# A fitted model's guesses

Compound; Symmetry; Case; Theory; Surface energy [J/m2]
TiZr2Pd9; R-3m, rhombohedral; (01-18) surface; ML-r²SCAN; 1.83